Estimates, from a fitted model

For each compound: ML-estimated thermal conductivity k [W/(cm K)]; ML-estimated bulk modulus [GPa]; ML-estimated atomic volume Ω [Å³]
MnPd<sub>3</sub>C<sub>5</sub>O<sub>15</sub> = 0.055 43.1 12.1
Li8GeTe6 (F-43m) = 0.0145 23.5 25
Ca<sub>2</sub>Sb<sub>2</sub>O<sub>5</sub> = 0.0276 45.7 16.8
Li2S2 = 0.0245 31.8 17.0
NiSiO<sub>3</sub> (nickel metasilicate) = 0.071 141 10.1
Na<sub>2</sub>YLuF<sub>8</sub> = 0.0342 76 12.7
Mg4Ga2Te2S5 = 0.0199 46.4 24
LiFe<sub>2</sub>AgS<sub>4</sub> = 0.0388 52 20